| Formula | Functional | Remark | Result |
|---|---|---|---|
| Zn0.625Cd0.375Se/In0.5625Al0.4375As on CdTe(001) | ML-HSE06+SOC | this method failed a lab check | conduction band step from Zn$_{0.625}$Cd$_{0.375}$Se to In$_{0.5625}$Al$_{0.4375}$As 0.00 eV |
| Al0.4375Ga0.5625Sb/In0.6875Ga0.3125As0.875P0.125 on Al0.8125Ga0.1875Sb(001) | ML-HSE06+SOC | this method failed a lab check | conduction band step from Al$_{0.4375}$Ga$_{0.5625}$Sb to In$_{0.6875}$Ga$_{0.3125}$As$_{0.875}$P$_{0.125}$ -1.19 eV |
| interface of AlSb with In$_{0.6875}$Al$_{0.3125}$P, strained to In$_{0.5}$Al$_{0.5}$As (001) | ML-HSE06+SOC | this method failed a lab check | conduction band step from AlSb to In$_{0.6875}$Al$_{0.3125}$P -0.16 eV |
| In0.75Ga0.25As/GaSb on AlSb(001) | ML-HSE06+SOC | this method failed a lab check | conduction band step from In$_{0.75}$Ga$_{0.25}$As to GaSb 0.84 eV |
| interface of ZnS$_{0.4375}$Te$_{0.5625}$ with In$_{0.5625}$Al$_{0.4375}$P, strained to InP (001) | ML-HSE06+SOC | this method failed a lab check | conduction band step from ZnS$_{0.4375}$Te$_{0.5625}$ to In$_{0.5625}$Al$_{0.4375}$P -0.19 eV |
| interface of Zn$_{0.9375}$Mg$_{0.0625}$S$_{0.6875}$Te$_{0.3125}$ with GaAs, strained to Ge (110) | ML-HSE06+SOC | this method failed a lab check | conduction band step from Zn$_{0.9375}$Mg$_{0.0625}$S$_{0.6875}$Te$_{0.3125}$ to GaAs -0.09 eV |
| interface of Si$_{0.84375}$Ge$_{0.15625}$ with In$_{0.0625}$Al$_{0.4375}$Ga$_{0.5}$As, strained to GaAs (001) | ML-HSE06+SOC | this method failed a lab check | conduction band step from Si$_{0.84375}$Ge$_{0.15625}$ to In$_{0.0625}$Al$_{0.4375}$Ga$_{0.5}$As 0.77 eV |
| interface of GaAs$_{0.625}$Sb$_{0.375}$ with InAs$_{0.625}$P$_{0.375}$, strained to InP (001) | ML-HSE06+SOC | this method failed a lab check | conduction band step from GaAs$_{0.625}$Sb$_{0.375}$ to InAs$_{0.625}$P$_{0.375}$ -0.34 eV |
| interface of In$_{0.5625}$Al$_{0.4375}$As$_{0.9375}$P$_{0.0625}$ with In$_{0.375}$Al$_{0.625}$As$_{0.125}$Sb$_{0.875}$, strained to GaSb (001) | ML-HSE06+SOC | this method failed a lab check | conduction band step from In$_{0.5625}$Al$_{0.4375}$As$_{0.9375}$P$_{0.0625}$ to In$_{0.375}$Al$_{0.625}$As$_{0.125}$Sb$_{0.875}$ 0.81 eV |
| Hg0.0625Mg0.9375Se/Al0.125Ga0.875As0.1875Sb0.8125 on In0.375Al0.625As(001) | ML-HSE06+SOC | this method failed a lab check | conduction band step from Hg$_{0.0625}$Mg$_{0.9375}$Se to Al$_{0.125}$Ga$_{0.875}$As$_{0.1875}$Sb$_{0.8125}$ 0.12 eV |
| interface of In$_{0.25}$Ga$_{0.75}$As with GaP$_{0.25}$Sb$_{0.75}$, strained to GaAs (110) | ML-HSE06+SOC | this method failed a lab check | conduction band step from In$_{0.25}$Ga$_{0.75}$As to GaP$_{0.25}$Sb$_{0.75}$ 0.21 eV |
| interface of MgS with Al$_{0.1875}$Ga$_{0.8125}$P$_{0.5}$Sb$_{0.5}$, strained to In$_{0.625}$Al$_{0.375}$P (001) | ML-HSE06+SOC | this method failed a lab check | conduction band step from MgS to Al$_{0.1875}$Ga$_{0.8125}$P$_{0.5}$Sb$_{0.5}$ -0.24 eV |
| In0.3125Al0.6875As/Al0.5625Ga0.4375As on AlAs(001) | ML-HSE06+SOC | this method failed a lab check | conduction band step from In$_{0.3125}$Al$_{0.6875}$As to Al$_{0.5625}$Ga$_{0.4375}$As 0.12 eV |
| interface of In$_{0.3125}$Ga$_{0.6875}$As with Zn$_{0.8125}$Mg$_{0.1875}$Se, strained to GaAs (001) | ML-HSE06+SOC | this method failed a lab check | conduction band step from In$_{0.3125}$Ga$_{0.6875}$As to Zn$_{0.8125}$Mg$_{0.1875}$Se 0.44 eV |
| CdO/GaN on ZnO(0001) | ML-HSE06+SOC | this method failed a lab check | conduction band step from CdO to GaN 1.43 eV |
| interface of In$_{0.0625}$Al$_{0.9375}$As$_{0.25}$Sb$_{0.75}$ with InP, strained to InP (001) | ML-HSE06+SOC | this method failed a lab check | conduction band step from In$_{0.0625}$Al$_{0.9375}$As$_{0.25}$Sb$_{0.75}$ to InP -0.60 eV |
| Al0.4375Ga0.5625As/In0.0625Al0.1875Ga0.75As0.8125Sb0.1875 on InP(001) | ML-HSE06+SOC | this method failed a lab check | conduction band step from Al$_{0.4375}$Ga$_{0.5625}$As to In$_{0.0625}$Al$_{0.1875}$Ga$_{0.75}$As$_{0.8125}$Sb$_{0.1875}$ -0.25 eV |
| interface of In$_{0.125}$Ga$_{0.875}$As$_{0.25}$Sb$_{0.75}$ with In$_{0.6875}$Ga$_{0.3125}$Sb, strained to In$_{0.25}$Ga$_{0.75}$Sb (001) | ML-HSE06+SOC | this method failed a lab check | conduction band step from In$_{0.125}$Ga$_{0.875}$As$_{0.25}$Sb$_{0.75}$ to In$_{0.6875}$Ga$_{0.3125}$Sb 0.19 eV |
| interface of In$_{0.9375}$Ga$_{0.0625}$As with In$_{0.0625}$Al$_{0.3125}$Ga$_{0.625}$As, strained to GaAs$_{0.625}$Sb$_{0.375}$ (110) | ML-HSE06+SOC | this method failed a lab check | conduction band step from In$_{0.9375}$Ga$_{0.0625}$As to In$_{0.0625}$Al$_{0.3125}$Ga$_{0.625}$As 0.47 eV |
| interface of AlP$_{0.375}$Sb$_{0.625}$ with Al$_{0.375}$Ga$_{0.625}$As$_{0.625}$Sb$_{0.375}$, strained to InP (001) | ML-HSE06+SOC | this method failed a lab check | conduction band step from AlP$_{0.375}$Sb$_{0.625}$ to Al$_{0.375}$Ga$_{0.625}$As$_{0.625}$Sb$_{0.375}$ 0.01 eV |
| ZnS0.1875Se0.8125/In0.3125Al0.6875As0.4375P0.5625 on Ge(110) | ML-HSE06+SOC | this method failed a lab check | conduction band step from ZnS$_{0.1875}$Se$_{0.8125}$ to In$_{0.3125}$Al$_{0.6875}$As$_{0.4375}$P$_{0.5625}$ 0.12 eV |
| In0.4375Al0.5625As0.625P0.375/AlAs on GaSb(110) | ML-HSE06+SOC | this method failed a lab check | conduction band step from In$_{0.4375}$Al$_{0.5625}$As$_{0.625}$P$_{0.375}$ to AlAs 0.17 eV |
| interface of In$_{0.3125}$Al$_{0.6875}$Sb with GaAs$_{0.875}$Sb$_{0.125}$, strained to GaSb (110) | ML-HSE06+SOC | this method failed a lab check | conduction band step from In$_{0.3125}$Al$_{0.6875}$Sb to GaAs$_{0.875}$Sb$_{0.125}$ -1.25 eV |
| interface of Al$_{0.5625}$Ga$_{0.4375}$As$_{0.875}$Sb$_{0.125}$ with Al$_{0.6875}$Ga$_{0.3125}$As, strained to AlAs$_{0.125}$P$_{0.875}$ (110) | ML-HSE06+SOC | this method failed a lab check | conduction band step from Al$_{0.5625}$Ga$_{0.4375}$As$_{0.875}$Sb$_{0.125}$ to Al$_{0.6875}$Ga$_{0.3125}$As 0.04 eV |